Surrogate-model predictions

At the ML-predicted HSE06 level, La on the Zr sublattice with one Ba atom in place of a host Zr atom as its nearest neighbour in monoclinic ZrO2 shows a defect-pair binding energy for Ba_Zr(0) + La_Zr(0) → Ba_Zr–La_Zr(0) of 0.63 eV. According to ML-predicted HSE06, F on the Ge site next to a Sb atom occupying a Si site in SiGe, ordered as zinc blende (the real alloy is random) has a binding energy (positive if they attract) (F_Ge(-1) + Sb_Si(+1) + e⁻ → F_Ge–Sb_Si(-1)) of 1.73 eV. At the ML-HSE06 level, interstitial Fe next to interstitial Li in 3C-SiC shows a binding energy (positive if they attract) (Fe_i(0) + Li_i(+1) → Fe_i–Li_i(+1)) of 0.33 eV. According to ML-predicted HSE06, the Y_Hf-V_O pair in hafnon (HfSiO4) has a binding energy (positive if they attract) (Fermi level at the valence band's top) of 0.6 eV. At the ML-estimated HSE06 level, a complex of rhenium in place of one aluminum atom and substitutional tantalum on the aluminum sublattice in sapphire (Al2O3) shows a binding energy (positive if they attract) (between neutral defects) of 1.45 eV. At the surrogate HSE06 level, an extra Cr atom between lattice sites and a single P atom replacing N side by side in β-Si3N4 in P63/m shows a defect-pair binding energy for P_N(0) + Cr_i(+2) → P_N–Cr_i(+2) of 0.94 eV. At the ML-HSE06 level, Sr on Y's site next to interstitial Fe in bixbyite Y2O3 shows a E_B (neutral) of 3.73 eV. According to ML-HSE06, interstitial C next to interstitial Li in Si-I has a neutral-state association energy of 1.34 eV.